Estimated by a model fitted to DFT

formula	symmetry	system	method	remark	result
carbon (C)	Fd-3m	(C_i + Bi_C) complex	ML-hybrid DFT (HSE06)	shallow levels aren't counted	E(+1/+2) - E_VBM 0.12 eV
monoclinic HfO2	P21/c	La on Hf's site next to Se on O's site	estimated hybrid DFT (HSE06)	shallow levels aren't counted	E(+3/+5) - E_VBM 0.93 eV
Si2N2O	Cmc21	N on O's site next to a vacancy of Si	ML-estimated hybrid DFT (HSE06)	shallow levels aren't counted	E(+1/+2) - E_VBM 1.21 eV
h-boron nitride	P6_3/mmc	(Li_B + Be_B) complex	surrogate hybrid DFT (HSE06)	shallow levels aren't counted	E(-1/0) - E_VBM 1.67 eV
aluminium nitride (AlN)	-	(Fe_Al + Ag_Al) complex	ML-predicted hybrid DFT (HSE06)	shallow levels aren't counted	E(-1/0) - E_VBM 1.19 eV
beta-gallia	C2/m	(Cr_i + Ca_Ga) complex	ML-hybrid DFT (HSE06)	shallow levels aren't counted	E(-1/0) - E_VBM 4.12 eV
zinc-blende AlAs	F-43m	vacancy of Al next to interstitial Ni	ML-predicted hybrid DFT (HSE06)	shallow levels aren't counted	E(-2/-1) - E_VBM 1.51 eV
rutile germanium oxide	P4_2/mnm	(Fe_Ge + As_Ge) complex	ML-estimated hybrid DFT (HSE06)	shallow levels aren't counted	E(0/+1) - E_VBM 0.97 eV
alpha-quartz silicon dioxide	-	(H_i + Ga_Si) complex	ML-estimated hybrid DFT (HSE06)	shallow levels aren't counted	E(0/+1) - E_VBM 0.23 eV
zinc-blende GaP	F-43m	Al on Ga's site next to O on P's site	ML-predicted hybrid DFT (HSE06)	shallow levels aren't counted	E(-1/+1) - E_VBM 1.36 eV
magnesia (MgO)	-	(Vac_Mg + As_Mg) complex	surrogate hybrid DFT (HSE06)	shallow levels aren't counted	E(-1/0) - E_VBM 3.3 eV
zinc blende SiGe	-	(Mn_i + Se_Ge) complex, ordered mixed crystal	ML-estimated hybrid DFT (HSE06)	shallow levels aren't counted	E(0/+1) - E_VBM 0.82 eV
cassiterite (stannic oxide)	-	(Sb_Sn + C_O) complex	ML-predicted hybrid DFT (HSE06)	shallow levels aren't counted	E(+3/+5) - E_VBM 1.23 eV
beta-trisilicon tetranitride	-	(Zr_Si + Mg_Si) complex	estimated hybrid DFT (HSE06)	shallow levels aren't counted	E(0/+1) - E_VBM 0.16 eV
elemental silicon (Si)	-	(Sc_Si + Br_Si) complex	ML-predicted hybrid DFT (HSE06)	shallow levels aren't counted	E(0/+1) - E_VBM 0.86 eV
zircon (ZrSiO4)	-	(N_i + Be_i) complex	estimated hybrid DFT (HSE06)	shallow levels aren't counted	E(+4/+5) - E_VBM 0.18 eV